Surrogate-model predictions

{"compound": "AlGaAs2(001) (P-4m2) [zincblende (100)] covered by LaMg(100) (Pm-3m)", "method": "estimated r2SCAN+rVV10", "remark": "this method failed a lab check: work of separation", "work per unit area to separate the interface into two free surfaces [J/m2]": 2.46}
{"compound": "InTe(111) (Fm-3m) covered by TiGa3(112) (I4/mmm)", "method": "estimated r2SCAN+rVV10", "work per unit area to separate the interface into two free surfaces [J/m2]": 1.16}
{"compound": "K3Sb(0001) (P63/mmc) covered by Ir2Si(001) (Pnma)", "method": "estimated r2SCAN+rVV10", "remark": "this method failed a lab check: work of separation", "work per unit area to separate the interface into two free surfaces [J/m2]": 1.23}
{"compound": "interface between NiAl(110) and SiO2(101) (α-cristobalite type)", "method": "estimated r2SCAN+rVV10", "remark": "this method failed a lab check: a work of adhesion's change between two substrates", "reversible work per unit area to separate the interface into two free surfaces [J/m2]": 0.24}
{"compound": "Ti5Si3(10-10) (P63/mcm) covered by TiSi2(021) (Cmcm)", "method": "estimated r2SCAN+rVV10", "work per unit area to separate the interface into two free surfaces [J/m2]": 3.67}
{"compound": "Cu3NbSe4(110) (P-43m) covered by CaSnO3(10-14) (R-3)", "method": "estimated r2SCAN+rVV10", "work per unit area to separate the interface into two free surfaces [J/m2]": 1.03}
{"compound": "TiO2(112) (I41/amd) covered by SrMoO4(001) (I41/a)", "method": "estimated r2SCAN+rVV10", "work per unit area to separate the interface into two free surfaces [J/m2]": 1.3}
{"compound": "HfW2(111) (Fd-3m) covered by Cu(100) (Fm-3m)", "method": "estimated r2SCAN+rVV10", "work per unit area to separate the interface into two free surfaces [J/m2]": 4.16}
{"compound": "interface between Be(0001) and O-terminated delafossite-type PdCoO2(0001)", "method": "estimated r2SCAN+rVV10", "remark": "this method has passed no lab check, and failed one on pairs that react", "reversible work per unit area to separate the interface into two free surfaces [J/m2]": 3.67}
{"compound": "ZrPtGe(100) (Pnma) covered by YMg(111) (Pm-3m)", "method": "estimated r2SCAN+rVV10", "work per unit area to separate the interface into two free surfaces [J/m2]": 2.97}
{"compound": "Co(0001) on LaGaO3(010) (orthorhombic perovskite structure)", "method": "estimated r2SCAN+rVV10", "remark": "this method failed a lab check: a work of adhesion's change between two substrates", "reversible work per unit area to separate the interface into two free surfaces [J/m2]": 1.98}
{"compound": "CuBSe2(101) (I-42d) covered by Cu(110) (Fm-3m)", "method": "estimated r2SCAN+rVV10", "remark": "this method failed a lab check: work of separation", "work per unit area to separate the interface into two free surfaces [J/m2]": 1.88}
{"compound": "ZnRh2O4(110) (Fd-3m) covered by NbN(10-10) (P-6m2)", "method": "estimated r2SCAN+rVV10", "remark": "this method failed a lab check: work of separation", "work per unit area to separate the interface into two free surfaces [J/m2]": 1.95}
{"compound": "CaSe(100) (Fm-3m) covered by RuSb2(101) (Pnnm)", "method": "estimated r2SCAN+rVV10", "work per unit area to separate the interface into two free surfaces [J/m2]": 0.61}
{"compound": "interface between Ag(001) and FeB-type TiSi(210)", "method": "estimated r2SCAN+rVV10", "remark": "this method has passed no lab check, and failed one on pairs that react", "reversible work per unit area to separate the interface into two free surfaces [J/m2]": 2.12}
{"compound": "CaAgP(10-10) (P-62m) covered by Bi2Ru2O7(111) (Fd-3m)", "method": "estimated r2SCAN+rVV10", "remark": "this method failed a lab check: work of separation", "work per unit area to separate the interface into two free surfaces [J/m2]": 1.98}
{"compound": "Pm-3m FeCo(110) on Fd-3m Si(110)", "method": "estimated r2SCAN+rVV10", "remark": "this method failed a lab check: work of separation", "work per unit area to separate the interface into two free surfaces [J/m2]": 3.7}
{"compound": "interface between Sc(0001) and rutile-type SnO2(100)", "method": "estimated r2SCAN+rVV10", "remark": "this method failed a lab check: a work of adhesion's change between two substrates", "reversible work per unit area to separate the interface into two free surfaces [J/m2]": 6.07}
{"compound": "Cu3Au(111) (Pm-3m) covered by ZrB12(111) (Fm-3m)", "method": "estimated r2SCAN+rVV10", "work per unit area to separate the interface into two free surfaces [J/m2]": 3.85}
{"compound": "Cu2ZnGeTe4(001) (I-4) covered by TlCl(100) (Pm-3m)", "method": "estimated r2SCAN+rVV10", "work per unit area to separate the interface into two free surfaces [J/m2]": 0.29}
{"compound": "Al2O3(100) (C2/m) covered by SiTe2(10-10) (P-3m1)", "method": "estimated r2SCAN+rVV10", "remark": "this method failed a lab check: work of separation", "work per unit area to separate the interface into two free surfaces [J/m2]": 0.22}
{"compound": "NiSb(10-10) (P63/mmc) covered by YGe(001) (Cmcm)", "method": "estimated r2SCAN+rVV10", "work per unit area to separate the interface into two free surfaces [J/m2]": 1.59}
{"compound": "Pt2Ge(10-10) (P-62m) covered by YSi(001) (Cmcm)", "method": "estimated r2SCAN+rVV10", "work per unit area to separate the interface into two free surfaces [J/m2]": 3.19}
{"compound": "Rb2PbCl6(111) (Fm-3m) covered by Pd2Si(0001) (P-62m)", "method": "estimated r2SCAN+rVV10", "remark": "this method failed a lab check: work of separation", "work per unit area to separate the interface into two free surfaces [J/m2]": 1.34}